Surrogate-model predictions

Substitutional F on the O site paired with one W atom in place of a host Ti atom at nearest-neighbour distance in tetragonal SrTiO3 (I4/mcm) was studied in ML-HSE06, where its association energy for F_O(+1) + W_Ti(0) → F_O–W_Ti(+1) equals -0.11 eV.
Within surrogate HSE06, a nearest-neighbor pair of a Na atom at an interstitial site and N on the O site in monoclinic HfO2 (P21/c) is found to have a pair binding energy (N_O(+5) + Na_i(+1) → N_O–Na_i(+6)) of -0.49 eV.
Yttrium in place of one hafnium atom beside beryllium replacing a hafnium atom in HfSiO4 (I41/amd) was studied in surrogate HSE06, where its neutral complex dissociation energy equals 1.21 eV.
Within surrogate HSE06, As on O's site next to Mo on Ga's site in β-Ga2O3 is found to have a fixed-charge binding energy (q = +4) of -0.48 eV.
Within ML-predicted HSE06, Na substituting for Sc paired with the C-on-Sc substitution at nearest-neighbour distance in bixbyite Sc2O3 is found to have a pair binding energy at total charge -3 of 0.09 eV.
A single P vacancy next to a vacancy on the P sublattice in zinc-blende GaP (F-43m) was studied in estimated HSE06, where its complex binding energy for total charge 0 equals 1.14 eV.
Within ML-predicted HSE06, the H_i defect adjacent to one I atom in place of a host N atom in wurtzite AlN is found to have a binding energy in the neutral charge state of 3.1 eV.
The 1NN complex of the N-on-Ge substitution with K substituting for Ge in germanium was studied in ML-estimated HSE06, where its fixed-charge binding energy for K_Ge(0) + N_Ge(+1) → K_Ge–N_Ge(+1) equals 2.15 eV.
Interstitial F paired with Na at an interstitial site at nearest-neighbour distance in α-quartz SiO2 (P3221) was studied in ML-estimated HSE06, where its binding energy (positive if they attract) (F_i(-1) + Na_i(+1) → F_i–Na_i(0)) equals 1.41 eV.
Within ML-HSE06, Sc substituting for Zn paired with the F_i defect at nearest-neighbour distance in zinc-blende ZnTe is found to have a binding energy of the neutral pair of 2.56 eV.
Within ML-HSE06, a nearest-neighbor pair of a Sr_Hf substitution and C substituting for O in Hf0.5Zr0.5O2 in hafnia's polar orthorhombic form, with Hf and Zr in alternate (001) planes is found to have a E_B (neutral) of 5.07 eV.
A fluorine interstitial beside a sodium atom occupying a molybdenum site in molybdenite (MoS2) (P63/mmc) was studied in surrogate HSE06, where its binding energy (positive if they attract) (between neutral defects) equals 1.07 eV.
A nearest-neighbor pair of lanthanum at a gallium site and arsenic at a gallium site in zinc-blende GaAs (F-43m) was studied in ML-HSE06, where its binding energy (positive if they attract) (Fermi level at mid-gap) equals 0.17 eV.
Mg on La's site next to Si on Al's site in rhombohedral LaAlO3 was studied in ML-predicted HSE06, where its binding energy (attraction positive) for Mg_La(-1) + Si_Al(+1) → Mg_La–Si_Al(0) equals 0.23 eV.
A H_i interstitial beside substitutional Be on the Si sublattice in β-Si3N4 was studied in surrogate HSE06, where its binding energy of the pair in charge state 0 equals 1.49 eV.
Within ML-HSE06, a single Ga atom replacing In directly beside the Cd-on-In substitution in bixbyite In2O3 is found to have a pair binding energy for a Fermi level at the host's own trapped hole's level of 0.1 eV.
A complex of the Fe_i defect and Sn at a site normally held by W at nearest-neighbour separation in bulk 2H-WS2 was studied in ML-HSE06, where its binding energy for E_F pinned at mid-gap equals 1.5 eV.
Substitutional Li on the B sublattice paired with a F atom at an interstitial site in c-BN was studied in ML-predicted HSE06, where its reaction energy gain for Li_B(-2) + F_i(-1) → Li_B–F_i(-3) equals -0.61 eV.
B on In's site next to Cl on P's site in zinc-blende InP was studied in ML-HSE06, where its complex binding energy with E_F at the conduction band's bottom equals 0.52 eV.
Substitutional C on the N sublattice next to a F_i interstitial in wurtzite GaN was studied in surrogate HSE06, where its fixed-charge binding energy (q = +4) equals 3.24 eV.
Ba on Si's site next to a vacancy of O in sinoite (Si2N2O) was studied in ML-estimated HSE06, where its association energy for Ba_Si(-1) + v_O(0) → Ba_Si–v_O(-1) equals 3.16 eV.
The Ga_Zr substitutional defect in the first coordination shell of S substituting for O in monoclinic ZrO2 was studied in ML-predicted HSE06, where its binding energy for Ga_Zr(-1) + S_O(+2) → Ga_Zr–S_O(+1) equals 1.82 eV.
Within ML-HSE06, a single Cl interstitial next to a single Mg atom replacing Zn in wurtzite ZnO (P63mc) is found to have a charge-neutral pair binding energy of 0.13 eV.
A nearest-neighbor pair of interstitial sodium and silicon replacing an aluminum atom in α-Al2O3 was studied in surrogate HSE06, where its binding energy (positive if they attract) (Fermi level at the valence band's top) equals -0.34 eV.